{"formula": "Ca₃AsN(110) [Pnma]/Gd₃BiO₃(201̄) [C2/m] stack, fit 2", "xc": "ML-r2SCAN+rVV10 with HSE06 band edges", "remark": "4f levels left out", "valence band discontinuity ΔE_v (positive if higher in the film) [eV]": -0.9}